# Machine-learning estimates for real and hypothetical materials

ML-r2SCAN run on Pb3Li14Cs2O14 (Immm) finished: electron density of states mass = 0.57 m_e